Estimated by a model fitted to DFT

| crystal | system | functional | rate-limiting migration barrier [eV] |
|---|---|---|---|
| BeO | diffusing Pt interstitials, q = 0, wurtzite | surrogate HSE06 | 1.03 |